# Approximate values from a learned model (not first-principles results)

Sr3Si2C2 (P21/m), neutral C vacancy, C-rich
functional: ML-DFT (r2SCAN)
defect formation energy: 1.6 eV

Hf$_{8}$C$_{4}$ON$_{3}$ (#15), neutral hafnium vacancy (VHf), Hf-rich regime
functional: ML-DFT (r2SCAN)
defect formation energy: 3.5 eV

EuPd$_{2}$Bi$_{2}$ (#129), neutral bismuth vacancy (VBi), Bi-rich regime
functional: ML-DFT (r2SCAN)
defect formation energy: 1.2 eV

Ag$_{2}$CaZrS$_{4}$ (#121), neutral sulfur vacancy (VS), S-rich regime
functional: ML-r²SCAN+rVV10
defect formation energy: 3.0 eV

LaAcN2 (No. 7), neutral Ac vacancy, Ac-rich chemical potentials
functional: ML-DFT (r2SCAN)
defect formation energy: 5.7 eV

Mn$_{5}$Al$_{10}$Ge$_{9}$ (#148), neutral germanium vacancy (VGe), Ge-rich regime
functional: ML-DFT (r2SCAN)
defect formation energy: 0.6 eV

LaRhAg2 (I4/mmm), neutral La vacancy, La-rich
functional: ML-DFT (r2SCAN)
defect formation energy: 3.1 eV

Tl$_{3}$PuS$_{3}$ (#11), neutral plutonium vacancy (VPu), Pu-rich regime
functional: ML-r²SCAN+rVV10
defect formation energy: 5.2 eV

Fe$_{2}$O$_{3}$ (#167), neutral oxygen vacancy (VO), O-rich regime
functional: ML-r²SCAN+U
defect formation energy: 4.2 eV

Sr$_{4}$(CO$_{3}$)Cl$_{6}$·H$_{2}$O (#11), neutral strontium vacancy (VSr), Sr-rich regime
functional: ML-r²SCAN+rVV10
defect formation energy: 10.2 eV

Ca$_{15}$PoS$_{14}$ (#71), neutral sulfur vacancy (VS), S-rich regime
functional: ML-DFT (r2SCAN)
defect formation energy: 5.3 eV

Sr$_{2}$Fe$_{7}$ZnP$_{3}$ (#119), neutral zinc vacancy (VZn), Zn-rich regime
functional: ML-DFT (r2SCAN)
defect formation energy: 1.7 eV

AgCrHfS$_{4}$ (#10), neutral chromium vacancy (VCr), Cr-rich regime
functional: ML-DFT (r2SCAN)
defect formation energy: 4.7 eV

body-centered cubic Ga (#229), neutral single vacancy (VGa), Ga-rich regime
functional: ML-DFT (r2SCAN)
defect formation energy: 0.0 eV

Ni$_{11}$Si$_{5}$ (#221), neutral nickel vacancy (VNi), Ni-rich regime
functional: ML-DFT (r2SCAN)
defect formation energy: 0.4 eV

Sr$_{3}$Cu$_{2}$O$_{4}$ (#123), neutral oxygen vacancy (VO), O-rich regime
functional: ML-DFT (r2SCAN)
defect formation energy: 4.4 eV